Estimated by a model fitted to DFT

{"compound": "orthorhombic PtGe(011)/rhombohedral Sb2Te3(0001) interface", "method": "estimated r2SCAN+rVV10", "remark": "this method failed a lab check: work of separation", "work of separation per unit area [J m-2]": 0.45}